Crystal	Symmetry	Case	Functional	Solution energy E_sol (elemental solute reference) [eV]
hexagonal elemental ruthenium	#194	dilute Al solute	ML-r2SCAN	-0.64